All results below come from a machine-learned surrogate that estimates what the named method would give; none is a calculation or measurement. Some random noise has been added.

Applied to the PdGe (MnP type)/Si(100) interface with a single H interstitial (remark: an idealized interface), ML-r²SCAN gives the bulk-to-interface segregation energy as -0.89 eV.
What does ML-HSE give for the pair binding energy (positive = bound) for neutral defects of the Niᵢ-Ag_Ge complex in α-germanium? 1.0 eV.
Estimated separation energy per unit area (after relaxation, impurity kept on the side that minimizes the energy) for Mo(110) in contact with La2SiO5(-101) across an interface containing O impurities at 1.3e15 cm⁻² (remark: not checked against measurements) (ML-r²SCAN): 0.4 J/m².
The binding energy of the complex (neutral pair from neutral constituents, isolated defects minus complex) that ML-HSE assigns to interstitial Cu next to interstitial Na in zinc-blende SiGe (F-43m, an ordered alloy) is 0.68 eV.
For the V_Al-Scᵢ associate in zinc-blende AlAs, we find the ML-HSE binding energy of the complex (neutral pair from neutral constituents, energy released on pairing) to be about 4.94 eV.
For reference, the ML-r²SCAN bulk-to-interface segregation energy for interstitial Ru placed at the IrSi-on-Si(110) interface (remark: an idealized interface) is -2.35 eV.
As for As on Ge's site next to interstitial N in rutile GeO2 (P42/mnm), the pairing energy for neutral defects (positive = bound) with ML-HSE comes out at 2.2 eV.
The value we adopt for the ML-r²SCAN segregation energy (dopant energy at the best interface site minus that inside the semiconductor) of the S-on-Ge substitution where a-Ga2O3 meets Ge(100) (remark: an idealized interface; a learned potential made the glass) is -1.2 eV.
In this work, the interstitial binding energy (relative to the existing neutral cluster and a distant neutral interstitial, positive if bound) for the complex formed when the Fe interstitial joins a vacancy decorated with two N on adjacent substitutional sites in silicon at the ML-HSE level is about 1.62 eV.
In the case of a hydrogen-on-nitrogen substitution adjacent to a manganese-on-gallium substitution in wurtzite GaN, the binding energy (positive if they attract) (between neutral defects) from ML-HSE is about 0.8 eV.
Here the binding energy Eb (neutral pair from neutral constituents, energy cost of separating the pair) for the niobium-vacancy pair (Nb_Ge–V_Ge) in diamond-cubic Ge (Fd-3m, No. 227) is given by ML-HSE as about 2.64 eV.
In the case of the Nb–Fe complex (Nb_i–Fe_i) in cubic zinc sulfide, the pair binding energy (neutral pair from neutral constituents, isolated defects minus complex) from ML-HSE is 2.7 eV.
This section concerns the Ru–Cl complex (Ruᵢ–Cl(Se)) in 2H-tungsten(IV) selenide, whose association energy (neutral pair from neutral constituents, isolated defects minus complex) in ML-HSE is 0.4 eV.
